Rough figures, taken from calculations and perturbed at random

approximate HSE run on rutile TiO2 in P42/mnm, interstitial H atom neighboring an interstitial H atom (remark: sensitive to the host's soft mode) finished: pairing energy for H(i)⁰ + H(i)⁰ ⇌ (H(i)–H(i))⁰ (energy released on pairing) = 0.53 eV
approximate HSE run on bixbyite In2O3 in Ia-3, Zn atom occupying an In lattice site neighboring a W atom occupying an In lattice site finished: pairing energy for Fermi energy at mid-gap (energy released on pairing) = 0.87 eV
approximate HSE run on diamond cubic Si in Fd-3m, P on Si's site next to Sb on Si's site finished: pairing energy for P(Si)⁺¹ + Sb(Si)⁺¹ + e⁻ ⇌ (P(Si)–Sb(Si))⁺¹ (energy released on pairing) = -0.57 eV
approximate HSE run on ZnGaInO4 in P2/m, Sn atom occupying an In lattice site neighboring an Al atom occupying a Zn lattice site, alloy in an ordered configuration finished: pairing energy for Fermi energy at the conduction band edge (energy released on pairing) = -0.13 eV